A fitted model's guesses for materials that may not exist:

When LiSn2O3(OH)3 [No. 8] is calculated with ML-r2SCAN+rVV10, the predicted band gap Eg is 3.53 eV.